ML-r2SCAN meta-GGA gives the S impurity in Cu at T = 750 K a free energy of segregation to grain boundaries of -0.95 eV.